Learned estimates of DFT results for real and hypothetical materials (not calculations):

formula, space group, theory, reflectance dip wavelength [nm]
Al2 Ba3 Zn9, "Immm, #71", ML-DFT (r2SCAN), 546
La3 Pt1 Zn3, "C2/m, #12", ML-DFT (r2SCAN), 443
Cu13 K2 S3 Te6, "P4/mmm, #123", ML-DFT (r2SCAN), 558
TbAgAs2, Pnma, ML-DFT (r2SCAN), 477
Fe16 Mn7 Ni7 Sn1, "I4mm, #107", ML-DFT (r2SCAN), 465
Ba3 Bi6 Ca4 La2, "R3m, #160", ML-r2SCAN+rVV10, 536
La2WC2, P42/mnm, ML-DFT (r2SCAN), 459
BaScC, Pmmn, ML-r2SCAN+rVV10, 538
Ir4 Pt1 Sb3 Sr2, "P-4m2, #115", ML-DFT (r2SCAN), 518
As2 Ba1 Ni4, "R-3m, #166", ML-DFT (r2SCAN), 437
Al4 Ca1 Cu1 Ni2, "R-3m, #166", ML-DFT (r2SCAN), 500
Bi1 Pd6 Sc1, "P4/mmm, #123", ML-DFT (r2SCAN), 663
Ag1 As3 Ti5, "P63/mcm, #193", ML-DFT (r2SCAN), 426
La5Ce3Co4Ru, F-43m, ML-DFT (r2SCAN), 536
CaNi2Ir3, P6/mmm, ML-DFT (r2SCAN), 591
Al2 La1 Zn1, "P4/mmm, #123", ML-DFT (r2SCAN), 700